Pb (111)/MgAl₂O₄ (001) (spinel structure) by ML-r²SCAN+rVV10 with HSE06 band edges => Schottky barrier Φn 3.11 eV
NiPbPdS₄Sn [P1̄] by ML-HSE06+D3 => predicted band gap 1.08 eV
AlP (110)/orthorhombic CsPbBr₃ (010) stack by ML-r²SCAN+rVV10 (remark: this method failed a lab check) => separation work 0.68 J/m2
Ta3Re3O [Fd-3m] by ML-r2SCAN => ΔEf -0.71 eV/atom